Crystal  Symmetry  Case  Functional  Remark  Result
orthorhombic Li$_{4}$MgN$_{2}$  Immm, no. 71  -  ML-r2SCAN  -  ion-clamped dielectric constant 4.54
monoclinic SmZrF$_{7}$  P2$_{1}$, no. 4  -  ML-r2SCAN  -  formation energy from the elements -3.92 eV atom⁻¹
a-Bi–Te–Se (26 at.% Bi, 6 at.% Te and 68 at.% Se)  -  -  ML-r2SCAN  a learned potential made the glass  ε(0) 23.7
bcc tantalum metal  -  dilute limit of Si doping  ML-r2SCAN  -  dissolution energy from the elemental solute -0.68 eV
amorphous Al51W49 oxide  -  -  ML-r2SCAN+rVV10  a learned potential made the glass  mass density ρ$_{m}$ 4.76 g cm⁻³
tetragonal AgIn$_{3}$P$_{2}$Se$_{2}$  P-4m2, no. 115  substitutional B impurity at the P site, in the growth regime where the defect forms most readily  ML-r2SCAN+rVV10 with HSE06 band edges  further charges may be stable  midgap formation energy 3.14 eV
orthorhombic LaCoGe$_{2}$  Cmmm, no. 65  -  ML-r2SCAN  -  plasma energy ħω_p 2.53 eV
a-SiTiHfO$_{x}$ (Si:Ti:Hf = 64:20:16)  -  -  ML-r2SCAN+rVV10  a learned potential made the glass  formation energy -3.14 eV atom⁻¹
Bi(0001) on Si3N4(0001) (α-silicon nitride structure)  -  -  ML-r2SCAN+rVV10 with HSE06 band edges  -  Schottky barrier height for electrons 3.97 eV
triclinic Rb$_{2}$SnTe$_{2}$Se  P-1, no. 2  -  ML-r2SCAN and r2SCAN+rVV10  -  static relative permittivity 7.7
monoclinic Zn$_{3}$S$_{2}$Se  Cc, no. 9  antisite S on the Zn sublattice, in the growth regime where the defect forms most readily  ML-r2SCAN+rVV10 with HSE06 band edges  further charges may be stable  midgap formation energy 2.70 eV
YScO$_{3}$/LaAlO$_{3}$ heterojunction, strained to YInO$_{3}$ (001)  -  -  an ML model of a dielectric-dependent hybrid with spin–orbit coupling  this method failed a lab check  VBO (YScO$_{3}$ relative to LaAlO$_{3}$) -0.14 eV